Surrogate-model predictions

ML-predicted r2SCAN+rVV10 predicts that tetragonal PbClF(001) deposited on cubic YNiBi(100) has a work of separation of 0.67 J/m².

ML-predicted r2SCAN+rVV10 predicts that orthorhombic Cu₂SnTe₃(101) deposited on rhombohedral YI₃(0001) (remark: this method failed a lab check: work of separation) has a work of separation of 0.21 J/m².

ML-predicted r2SCAN+rVV10 gives orthorhombic ZrSi(001) deposited on cubic Ta(100) a work of separation of 3.36 J/m².

ML-predicted r2SCAN+rVV10 predicts that hexagonal Ti(10-10) deposited on cubic GaSb(100) (remark: this method failed a lab check: work of separation) has a work of separation of 2.88 J/m².

ML-predicted r2SCAN+rVV10 gives hexagonal Be(10-10) deposited on orthorhombic Ir₂Si(100) a work of separation of 5 J/m².

ML-predicted r2SCAN+rVV10 gives rhombohedral CdCl₂(0001) deposited on trigonal Te(10-10) a work of separation of 0.18 J/m².

ML-predicted r2SCAN+rVV10 predicts that cubic Ti₂C(111) deposited on cubic Ti₃AlN(111) has a work of separation of 5.8 J/m².

ML-predicted r2SCAN+rVV10 gives trigonal NiTe₂(0001) deposited on tetragonal Ta₂Si(211) a work of separation of 1.99 J/m².